## potassium dimolybdate (C2/m, No. 12), (10-1) face
ML-DFT (r2SCAN) results
surface energy σ: 0.21 J m⁻²

## Sr2InSn3 (P3m1, No. 156), (0001) face
ML-DFT (r2SCAN) results
surface energy σ: 0.59 J m⁻²

## Cu16Mo7Ru (C2/c), (010) surface
ML-DFT (r2SCAN) results
surface energy σ: 2.12 J m⁻²

## Mn4B6S12Te (Pa-3, No. 205), (100) face
ML-r2SCAN+U results
surface energy σ: 0.54 J m⁻²

## ScNbSi2O8 (I-4m2, No. 119), (001) face
ML-DFT (r2SCAN) results
surface energy σ: 1.17 J m⁻²

## Ca4RhAg2 (R-3m, No. 166), (10-14) face
ML-DFT (LDA) results
surface energy σ: 0.68 J m⁻²

## K3Mn2Cl7 (I4/mmm), (001) surface
ML-r2SCAN+U+rVV10 results
surface energy σ: 0.21 J m⁻²

## CaHfO2F2 (P-1), (001) surface
ML-DFT (r2SCAN) results
surface energy σ: 0.73 J m⁻²

## ZnTa2Mo2S8 (Imm2), (110) surface
ML-DFT (r2SCAN) results
surface energy σ: 0.50 J m⁻²

## MgFeO2 (Pbca), (011) surface
ML-DFT (r2SCAN) results
surface energy σ: 1.06 J m⁻²

## V(CO3)2 (I-42d), (103) surface
ML-r2SCAN+U results
surface energy σ: 0.37 J m⁻²

## calcium stannate (Pnma, No. 62), (010) face
ML-DFT (r2SCAN) results
surface energy σ: 1.43 J m⁻²

## Sc16RuCu47 (I4/mmm, No. 139), (001) face
ML-DFT (r2SCAN) results
surface energy σ: 1.70 J m⁻²

## Ga2RhSe (P4/mmm, No. 123), (211) face
ML-DFT (r2SCAN) results
surface energy σ: 0.39 J m⁻²

## tantalum pentoxide (C2/c, No. 15), (11-1) face
ML-DFT (r2SCAN) results
surface energy σ: 1.02 J m⁻²

## Sn4Ag5Cd (P4/mmm), (001) surface
ML-DFT (r2SCAN) results
surface energy σ: 0.52 J m⁻²

## Ca3MgO4 (Pmmm), (102) surface
ML-DFT (r2SCAN) results
surface energy σ: 0.78 J m⁻²

## Cr6NiRh5 (Immm, No. 71), (101) face
ML-DFT (r2SCAN) results
surface energy σ: 2.35 J m⁻²

## AgBaSb (F-43m), (211) surface
ML-DFT (r2SCAN) results
surface energy σ: 0.56 J m⁻²

## NaPrGeO3 (P3m1), (01-13) surface
ML-r2SCAN+rVV10 results
surface energy σ: 0.83 J m⁻²

## WNb6In (Pm-3, No. 200), (211) face
ML-DFT (r2SCAN) results
surface energy σ: 2.44 J m⁻²

## ZrSn2S6 (P-31m), (0001) surface
ML-r2SCAN+rVV10 results
surface energy σ: 0.13 J m⁻²

## Tl2PbSnCl6 (P43, No. 78), (110) face
ML-r2SCAN+rVV10 results
surface energy σ: 0.24 J m⁻²

## Ca3Ga2Hg6Au (P-6m2, No. 187), (20-21) face
ML-DFT (r2SCAN) results
surface energy σ: 0.62 J m⁻²

## SrSnB2S6 (R-3), (4-1-32) surface
ML-r2SCAN+rVV10 results
surface energy σ: 0.43 J m⁻²

## Cr5Os (Cmmm), (150) surface
ML-DFT (r2SCAN) results
surface energy σ: 2.82 J m⁻²

## Mg8Cd3SrSe12 (P1), (10-1) surface
ML-DFT (r2SCAN) results
surface energy σ: 0.46 J m⁻²

## Mg3CdO4 (P-1), (-241) surface
ML-DFT (r2SCAN) results
surface energy σ: 0.91 J m⁻²

## Ta2WAu (P42/mmc), (001) surface
ML-DFT (r2SCAN) results
surface energy σ: 2.61 J m⁻²

## SrPt3Ti4O12 (Im-3, No. 204), (100) face
ML-DFT (r2SCAN) results
surface energy σ: 1.26 J m⁻²

## Sr3Li5Cd2Sn2Bi7 (Cmme, No. 67), (110) face
ML-r2SCAN+rVV10 results
surface energy σ: 0.56 J m⁻²

## KCs2NbO4 (I-42m, No. 121), (100) face
ML-DFT (r2SCAN) results
surface energy σ: 0.31 J m⁻²